Surrogate-model predictions

As(0001) on BaPdS2(110)
functional: ML-predicted r²SCAN+rVV10
remark: this method failed a lab check: work of separation
work per unit area to separate the interface into two free surfaces: 0.4 J m-2

Pbcn Mo2C(111) on Pm-3n Mo3Ge(100)
functional: ML-predicted r²SCAN+rVV10
work per unit area to separate the interface into two free surfaces: 4.8 J m-2

Cs2S(101) on SrSb2O6(10-11)
functional: ML-predicted r²SCAN+rVV10
work per unit area to separate the interface into two free surfaces: 0.5 J m-2

MgF2(110) on BaCeO3(001)
functional: ML-predicted r²SCAN+rVV10
work per unit area to separate the interface into two free surfaces: 1.5 J m-2

I4/mcm Ta5Si3(211) on P4/nmm LaOF(101)
functional: ML-predicted r²SCAN+rVV10
remark: this method failed a lab check: work of separation
work per unit area to separate the interface into two free surfaces: 1.5 J m-2

Cu3Au(100) on Co2FeGa(100)
functional: ML-predicted r²SCAN+rVV10
work per unit area to separate the interface into two free surfaces: 3.6 J m-2

P-6m2 ZrTe(10-10) on I4/mmm TiGa3(101)
functional: ML-predicted r²SCAN+rVV10
work per unit area to separate the interface into two free surfaces: 1 J m-2

LaH2(110) on Cu(111)
functional: ML-predicted r²SCAN+rVV10
work per unit area to separate the interface into two free surfaces: 1.7 J m-2